Estimated by a model fitted to DFT

- BaNb4O6(100) deposited on Ge(100): estimated r2SCAN+rVV10 (remark: this method failed a lab check: work of separation) work of separation W_sep 2.5 J/m^2